Surrogate-model predictions

ML-predicted r²SCAN+rVV10 gives hexagonal YSi₂(112̄0) grown on hexagonal PtSb(101̄1) an interfacial work of separation of 2.34 J m-2.